Machine-learning estimates, not calculations

{"formula": "Ta (110)/Mo-terminated Mo3Si (110)", "xc": "surrogate r²SCAN+rVV10", "remark": "this method has passed no lab check, and failed one on pairs that react", "ideal work of separation [J m-2]": 4.9}
{"formula": "Cd (0001)/WSi2 (101)", "xc": "surrogate r²SCAN+rVV10", "remark": "this method has passed no lab check, and failed one on pairs that react", "ideal work of separation [J m-2]": 1.5}
{"formula": "YGa2 (10-11)/Na3AgO2 (001) interface", "xc": "surrogate r²SCAN+rVV10", "remark": "this method failed a lab check: work of separation", "ideal work of separation [J m-2]": 1}
{"formula": "C2/m NbSb2(20-1) on Pna21 ZnSiN2(010)", "xc": "surrogate r²SCAN+rVV10", "remark": "this method failed a lab check: work of separation", "ideal work of separation [J m-2]": 1}
{"formula": "NdPt2 (110)/TmMg (100) interface", "xc": "surrogate r²SCAN+rVV10", "ideal work of separation [J m-2]": 3.7}
{"formula": "CaCrO4 (110)/MgSiN2 (100) interface", "xc": "surrogate r²SCAN+rVV10", "ideal work of separation [J m-2]": 1.2}
{"formula": "LuS (100)/FeSi (110) interface", "xc": "surrogate r²SCAN+rVV10", "remark": "this method failed a lab check: work of separation", "ideal work of separation [J m-2]": 2.3}
{"formula": "Ru (0001)/LaInO3 (001)", "xc": "surrogate r²SCAN+rVV10", "remark": "this method failed a lab check: a work of adhesion's change between two substrates", "ideal work of separation [J m-2]": 2.1}
{"formula": "LaSb (100)/KBr (100) interface", "xc": "surrogate r²SCAN+rVV10", "remark": "this method failed a lab check: work of separation", "ideal work of separation [J m-2]": 0.5}
{"formula": "Ni2Si (100)/BAs (110) interface", "xc": "surrogate r²SCAN+rVV10", "remark": "this method failed a lab check: work of separation", "ideal work of separation [J m-2]": 2.2}
{"formula": "RhTe (10-10)/LaTaO4 (100) interface", "xc": "surrogate r²SCAN+rVV10", "remark": "this method failed a lab check: work of separation", "ideal work of separation [J m-2]": 0.4}
{"formula": "CuBSe2 (110)/ZrCl2 (0001) interface", "xc": "surrogate r²SCAN+rVV10", "ideal work of separation [J m-2]": 0.2}
{"formula": "YPt3 (110)/ScPt (110) interface", "xc": "surrogate r²SCAN+rVV10", "ideal work of separation [J m-2]": 4.1}
{"formula": "GeS (001)/tetragonal GeO2 (100) interface", "xc": "surrogate r²SCAN+rVV10", "ideal work of separation [J m-2]": 0.4}
{"formula": "Hf5Ge3 (0001)/Bi (0001) interface", "xc": "surrogate r²SCAN+rVV10", "ideal work of separation [J m-2]": 1.9}
{"formula": "Ir (001)/Sr-terminated SrMoO3 (001)", "xc": "surrogate r²SCAN+rVV10", "remark": "this method has passed no lab check, and failed one on pairs that react", "ideal work of separation [J m-2]": 1.8}
{"formula": "TbN (100)/Mg3BN3 (10-12) interface", "xc": "surrogate r²SCAN+rVV10", "ideal work of separation [J m-2]": 1.7}
{"formula": "Cr3C (011)/Bi2SiO5 (110) interface", "xc": "surrogate r²SCAN+rVV10", "remark": "this method failed a lab check: work of separation", "ideal work of separation [J m-2]": 2.7}
{"formula": "P6/mmm MgB2(10-11) on Fd-3m LuRh2(110)", "xc": "surrogate r²SCAN+rVV10", "ideal work of separation [J m-2]": 3.4}
{"formula": "P63/mmc Hf(0001) on Cmcm TaB(111)", "xc": "surrogate r²SCAN+rVV10", "ideal work of separation [J m-2]": 5}
{"formula": "Tc (10-10)/Zr (0001) interface", "xc": "surrogate r²SCAN+rVV10", "ideal work of separation [J m-2]": 4.9}
{"formula": "Cu3Al (100)/PdCu3 (111) interface", "xc": "surrogate r²SCAN+rVV10", "ideal work of separation [J m-2]": 3.7}
{"formula": "InN (0001)A/BAs (111)B interface", "xc": "surrogate r²SCAN+rVV10", "ideal work of separation [J m-2]": 4.5}
{"formula": "AlB2-type YSi2 (10-10)/VRh3 (110) interface", "xc": "surrogate r²SCAN+rVV10", "ideal work of separation [J m-2]": 4.7}